CaGeN2 [I-42d], (110) surface by ML-DFT-r2SCAN => surface energy per unit area 1.5 J/m2
Hf2Zn8Cu [C2/m] by ML-DFT-r2SCAN => estimated electronic band gap 0.0 eV
LiBa2TcO6 [I4/m] by ML-DFT-r2SCAN => r2SCAN high-frequency relative permittivity 5.3
TaAg3S4 [P-43m] by ML-DFT-r2SCAN => elastic shear modulus 10 GPa